Predictions of a model fitted to DFT for materials that may not exist.

La5Ag4Al [P4/mmm], aluminum–silver anti-site defect pair, charge: 0 by ML-r2SCAN => energy cost of swapping two nearby atoms 0.00 eV
Sc3Ni7B2 [R-3m], scandium–nickel anti-site defect pair, charge: 0 by ML-r2SCAN => energy cost of swapping two nearby atoms 2.09 eV
Cu2HfZn [Fm-3m], copper–zinc anti-site defect pair, charge: 0 by ML-r2SCAN => energy cost of swapping two nearby atoms 0.55 eV
Ba2SnO4 [Cmce], tin–barium anti-site defect pair, charge: 0 by ML-r2SCAN => energy cost of swapping two nearby atoms 4.86 eV